Rough figures, taken from calculations and perturbed at random

Task: estimate the approximate r2SCAN result for Ta migration by the interstitial mechanism in BN (F-43m) (zinc-blende, charge +2, unpaired electrons: 1).
Answer: migration energy (Em) for three-dimensional transport 2.1 eV

Q: What does approximate HSE06 give for diffusion of interstitial Pt in zircon-type ZrSiO4 (I4_1/amd, #141) (q = +2)?
A: The migration energy along [0 0 1] is 0.89 eV.